Estimates from a network trained on simulations for materials that may not exist (not first-principles results):

## Ca6Mn2Ga3AgPt3 (space group P21/m)
ML-r2SCAN results
real part of the dielectric function at 633 nm: -4.7